Estimated by a model fitted to DFT

Q: What does surrogate HSE06 give for the La_Y substitutional defect paired with W at a site normally held by Y at nearest-neighbour distance in bixbyite Y2O3 (remark: shallow levels aren't counted)?
A: The ε(0/-1) − E_V is 5.09 eV.